Machine-learning estimates, not calculations

Formula, Functional, Remark, Work of separation [J/m²]
Pm-3n Nb3Sn(100) on Im-3m Li(110), ML-r2SCAN+rVV10, -, 1.81
P63/mmc Ti2AlC(0001) on I-42d CuBSe2(110), ML-r2SCAN+rVV10, this method failed a lab check: work of separation, 2.94
Pm-3m ScAl3(110) on I41/a BaMoO4(001), ML-r2SCAN+rVV10, this method failed a lab check: work of separation, 1.23
CoSn(0001) (P6/mmm) on top of PdCu3(111) (Pm-3m), ML-r2SCAN+rVV10, -, 3.66